These calculated values have been blurred a little, so none is exact

beta-Si₃N₄, complex formed by substitutional C on the N site and substitutional Mg on the Si site (C_N–Mg_Si) by approximate HSE06 (remark: C_N–Mg_Si can rearrange into a lower defect) → (−2/−3) thermodynamic transition level above the valence band edge 3.1 eV
monoclinic HfO2 (P21/c), W on Hf's site next to Zr on Hf's site by approximate HSE06 → (+2/+1) thermodynamic transition level above the valence band edge 3.47 eV
hexagonal BN, complex formed by substitutional Be on the B site and substitutional Mg on the B site (Be_B–Mg_B) by approximate HSE06 (remark: Be_B–Mg_B(+2) can rearrange into a lower defect; the host may rearrange around Be_B–Mg_B(+1)) → (+2/+1) thermodynamic transition level above the valence band edge 0.34 eV
alpha-quartz SiO₂, complex formed by substitutional C on the O site and substitutional P on the Si site (C_O–P_Si) by approximate HSE06 (remark: C_O–P_Si(-1) is lower with its parts further apart; C_O–P_Si(-3) has rearranged away from the named sites; the host may rearrange around C_O–P_Si(-3); C_O–P_Si(-3) may not be converged; at or just beyond a band edge in HSE06) → (−1/−3) thermodynamic transition level above the valence band edge 7.14 eV
4H-SiC (P63mc), S on C's site next to interstitial C by approximate HSE06 (remark: S_C–C_i(0) has rearranged away from the named sites; S_C–C_i(-1) has rearranged away from the named sites) → (0/−1) thermodynamic transition level above the valence band edge 3.04 eV
wurtzite GaN (P63mc), Cd on Ga's site next to Li on Ga's site by approximate HSE06 → (−2/−3) thermodynamic transition level above the valence band edge 2.36 eV
beta-Ga₂O₃ (C2/m, No. 12), complex formed by substitutional Ca on the Ga site and substitutional Si on the Ga site (Ca_Ga–Si_Ga) by approximate HSE06 → (+1/0) thermodynamic transition level above the valence band edge 0.48 eV
HfZrO4 (Pc), La on Zr's site next to N on O's site, an ordered alloy by approximate HSE06 (remark: La_Zr–N_O(+4) has rearranged away from the named sites; La_Zr–N_O(+4) may not be converged) → (+4/+2) thermodynamic transition level above the valence band edge 1.25 eV
α-Al₂O₃ (R3̄c, No. 167), complex formed by substitutional N on the O site and substitutional Y on the Al site (N_O–Y_Al) by approximate HSE06 → (+1/0) thermodynamic transition level above the valence band edge 2.11 eV
GaAs (gallium arsenide), complex formed by substitutional C on the As site and a Ga-on-As antisite defect (C_As–Ga_As) by approximate HSE06 → (−2/−3) thermodynamic transition level above the valence band edge 0.79 eV
AlN (aluminum nitride), complex formed by substitutional C on the N site and substitutional Zn on the Al site (C_N–Zn_Al) by approximate HSE06 → (−1/−2) thermodynamic transition level above the valence band edge 2.96 eV
ZnSe (zinc selenide), complex formed by substitutional Al on the Zn site and a Zn-site vacancy (Al_Zn–V_Zn) by approximate HSE06 (remark: the host may rearrange around Al_Zn–v_Zn(+1)) → (+1/0) thermodynamic transition level above the valence band edge 0.22 eV
monoclinic ZrO₂ (P2₁/c, No. 14), complex formed by substitutional La on the Zr site and substitutional Ti on the Zr site (La_Zr–Ti_Zr) by approximate HSE06 (remark: the host may rearrange around La_Zr–Ti_Zr(+1)) → (+1/0) thermodynamic transition level above the valence band edge 0.15 eV